Surrogate-model predictions

| crystal | theory | W<sub>sep</sub> [J/m^2] |
|---|---|---|
| HfIr<sub>3</sub>(100)/palladium(110) stack | ML-estimated r²SCAN+rVV10 | 4.8 |